These calculated values have been blurred a little, so none is exact

When the Si_Hf–Nb_Hf complex in monoclinic hafnium oxide is calculated with approximate HSE, the binding energy (positive if they attract) (between neutral defects) is 0.1 eV.